Estimated by a model fitted to DFT

K(110) on MgF2(100) (rutile structure) was studied in ML-estimated r2SCAN+rVV10 (remark: this method failed a lab check: a work of adhesion's change between two substrates), where its work of separation equals 0.39 J/m².
Within ML-estimated r2SCAN+rVV10, Pb(001) on top of InTaO4(010) (remark: this method failed a lab check: a work of adhesion's change between two substrates) is found to have a work of separation of 0.63 J/m².
cubic Rb2SnCl6(111) deposited on trigonal Pd3P2S8(0001) was studied in ML-estimated r2SCAN+rVV10, where its work of separation equals 0.12 J/m².
Within ML-estimated r2SCAN+rVV10, Ccce AuSn4(001) on P63/mmc Sr(0001) is found to have a work of separation of 1.69 J/m².